Estimates for ideal, clean interfaces

According to ML-predicted r2SCAN+rVV10, rhombohedral B<sub>6</sub>As(10-11) grown on cubic ZnGa<sub>2</sub>O<sub>4</sub>(110) has a work of separation W<sub>sep</sub> of 1.99 J m-2. According to ML-predicted r2SCAN+rVV10, cubic Cr(110) grown on cubic LaPd<sub>3</sub>(100) has a work of separation W<sub>sep</sub> of 3.9 J m-2. According to ML-predicted r2SCAN+rVV10, cubic Pt(110) grown on tetragonal Ni<sub>2</sub>B(101) has a work of separation W<sub>sep</sub> of 4.68 J m-2. According to ML-predicted r2SCAN+rVV10, cubic LaTe(100) grown on cubic HoHg(111) has a work of separation W<sub>sep</sub> of 1.38 J m-2. At the ML-predicted r2SCAN+rVV10 level, tetragonal ZrAl<sub>3</sub>(001) grown on monoclinic Ni<sub>3</sub>Sn<sub>4</sub>(100) shows a work of separation W<sub>sep</sub> of 3.2 J m-2. According to ML-predicted r2SCAN+rVV10, I4/mmm Y2BiO2(101) on Pnnm InS(100) (remark: this method failed a lab check: work of separation) has a work of separation W<sub>sep</sub> of 0.84 J m-2. At the ML-predicted r2SCAN+rVV10 level, P42/nmc ZrO2(101) on P63/mmc LiO(0001) shows a work of separation W<sub>sep</sub> of 0.74 J m-2. At the ML-predicted r2SCAN+rVV10 level, cubic Nb<sub>3</sub>Pt(110) grown on monoclinic Cu<sub>2</sub>SiS<sub>3</sub>(010) (remark: this method failed a lab check: work of separation) shows a work of separation W<sub>sep</sub> of 2.9 J m-2. According to ML-predicted r2SCAN+rVV10, orthorhombic KAuO<sub>2</sub>(011) grown on tetragonal Bi<sub>2</sub>O<sub>2</sub>Te(101) has a work of separation W<sub>sep</sub> of 0.6 J m-2. At the ML-predicted r2SCAN+rVV10 level, a Fe(110) coating on ZrC(110) (remark: this method has passed no lab check, and failed one on pairs that react) shows a work of separation W<sub>sep</sub> of 4.54 J m-2. At the ML-predicted r2SCAN+rVV10 level, rhombohedral PdCoO<sub>2</sub>(01-12) grown on tetragonal CuInTe<sub>2</sub>(110) (remark: this method failed a lab check: work of separation) shows a work of separation W<sub>sep</sub> of 1 J m-2. According to ML-predicted r2SCAN+rVV10, P42/mnm Bi2MgO6(110) on I4/mmm Na2HgO2(001) has a work of separation W<sub>sep</sub> of 0.94 J m-2. According to ML-predicted r2SCAN+rVV10, a Cu(111) coating on PtSi(111) (remark: this method has passed no lab check, and failed one on pairs that react) has a work of separation W<sub>sep</sub> of 2.74 J m-2. According to ML-predicted r2SCAN+rVV10, cubic SrPd<sub>2</sub>(100) grown on cubic YNi<sub>2</sub>(100) has a work of separation W<sub>sep</sub> of 2.5 J m-2. At the ML-predicted r2SCAN+rVV10 level, hexagonal Ti(0001) grown on orthorhombic ZrGe<sub>2</sub>(021) shows a work of separation W<sub>sep</sub> of 3.73 J m-2. At the ML-predicted r2SCAN+rVV10 level, tetragonal Hf<sub>2</sub>Ge(211) grown on hexagonal WS<sub>2</sub>(0001) (remark: this method failed a lab check: work of separation) shows a work of separation W<sub>sep</sub> of 0.82 J m-2.